Estimates, from a fitted model

For each compound: ML-estimated thermal conductivity [W/mK]; ML-estimated volume per atom V₀ [Å³ per atom]
MnGeSe3: 2.78 23.6
MnGeTe3: 1.20 28.5
Ba0.0503Ti0.9566S2: 3.18 19.77
GeMnS3: 2.75 20.7
NaBaFeF6 (sodium barium iron fluoride): 2.04 14.81
Sr4LaSc3O10 (strontium lanthanum scandium oxide): 1.50 14.90
BiPbSCl2: 0.54 26.7
VNbSb (vanadium niobium antimonide): 8.1 17.90